Machine-learning estimates, not calculations

With estimated r2SCAN+rVV10, we obtain for the tetragonal MgH₂(110)/rhombohedral Ba₂BiSbO₆(01-12) interface a work of separation W_sep of 1 J m-2.

Calculations on the cubic NaBr(100)/rhombohedral Sb₂TeSe₂(0001) interface with estimated r2SCAN+rVV10 yield a work of separation W_sep of 0.2 J m-2.

With estimated r2SCAN+rVV10, we obtain for the rhombohedral AlF₃(10-11)/orthorhombic SrCO₃(100) interface a work of separation W_sep of 1.3 J m-2.

With estimated r2SCAN+rVV10, we obtain for the hexagonal Mg(10-10)/L12 Ni₃Si(110) interface a work of separation W_sep of 3.3 J m-2.

With estimated r2SCAN+rVV10, we obtain for RuAl(110) deposited on MgB-ended MgB₂(10−14) (remark: this method has passed no lab check, and failed one on pairs that react) a work of separation W_sep of 3.1 J m-2.

Calculations on the rhombohedral CaMgC₂O₆(10-14)/tetragonal CuBSe₂(110) interface with estimated r2SCAN+rVV10 yield a work of separation W_sep of 0.4 J m-2.

With estimated r2SCAN+rVV10, we obtain for Ir(001) deposited on WSi₂(110) (remark: this method has passed no lab check, and failed one on pairs that react) a work of separation W_sep of 5.4 J m-2.

Calculations on the rhombohedral KNdS₂(0001)/cubic Na₂Se(111) interface with estimated r2SCAN+rVV10 yield a work of separation W_sep of 0.5 J m-2.

With estimated r2SCAN+rVV10, we obtain for Cu(001) on N-ended Ti3AlN(001) (antiperovskite structure) (remark: this method has passed no lab check, and failed one on pairs that react) a work of separation W_sep of 2.6 J m-2.

With estimated r2SCAN+rVV10, we obtain for R3c BiAlO3(11-20) on R-3m CaCN2(01-12) a work of separation W_sep of 1.4 J m-2.

With estimated r2SCAN+rVV10, we obtain for the TaN(10-10) [P-6m2]/rhombohedral PdCoO₂(01-15) interface a work of separation W_sep of 1.9 J m-2.

Calculations on AgMg(110) deposited on BaO(110) with estimated r2SCAN+rVV10 (remark: this method failed a lab check: a work of adhesion's change between two substrates) yield a work of separation W_sep of 1 J m-2.

With estimated r2SCAN+rVV10, we obtain for Cmcm VB(001) on I4/mmm Bi2O2Se(101) (remark: this method failed a lab check: work of separation) a work of separation W_sep of 1.7 J m-2.

Calculations on the hexagonal WC(11-20)/trigonal SrMg₂Bi₂(0001) interface with estimated r2SCAN+rVV10 (remark: this method failed a lab check: work of separation) yield a work of separation W_sep of 2 J m-2.

With estimated r2SCAN+rVV10, we obtain for the fcc Pt(110)/orthorhombic YSi(001) interface a work of separation W_sep of 5.1 J m-2.

Calculations on the tetragonal MoO₂(100)/rock-salt CdO(100) interface with estimated r2SCAN+rVV10 (remark: this method failed a lab check: work of separation) yield a work of separation W_sep of 0.6 J m-2.

Calculations on Pb(111) deposited on Sn-ended CaSnO₃(010) with estimated r2SCAN+rVV10 (remark: this method failed a lab check: a work of adhesion's change between two substrates) yield a work of separation W_sep of 0.8 J m-2.

With estimated r2SCAN+rVV10, we obtain for the orthorhombic Mo₂C(010)/cubic ScSe(100) interface a work of separation W_sep of 2.3 J m-2.

Calculations on the orthorhombic La₃TaO₇(110)/monoclinic Zn₂V₂O₇(110) interface with estimated r2SCAN+rVV10 yield a work of separation W_sep of 1.4 J m-2.

With estimated r2SCAN+rVV10, we obtain for P63mc MgTe(11-20) on R-3m RbSmS2(0001) a work of separation W_sep of 0.2 J m-2.

With estimated r2SCAN+rVV10, we obtain for Fd-3m LiZn(111) on Fm-3m Ag(110) a work of separation W_sep of 1.8 J m-2.

Calculations on Fd-3m NdPt2(111) on Fm-3m CdF2(110) with estimated r2SCAN+rVV10 (remark: this method failed a lab check: work of separation) yield a work of separation W_sep of 2.7 J m-2.

Calculations on Pt₃Sn(111) deposited on BaSO₄(100) with estimated r2SCAN+rVV10 (remark: this method failed a lab check: a work of adhesion's change between two substrates) yield a work of separation W_sep of 0.5 J m-2.

Calculations on R3m MoS2(0001) on Cmcm CaPtO3(010) with estimated r2SCAN+rVV10 yield a work of separation W_sep of 0.8 J m-2.